These calculated values have been blurred a little, so none is exact

| Formula | System | Functional | Migration energy (along [1 0 1]) [eV] |
|---|---|---|---|
| monoclinic HfO2 | interstitial Ta, q = +5 | approximate r2SCAN | 2.39 |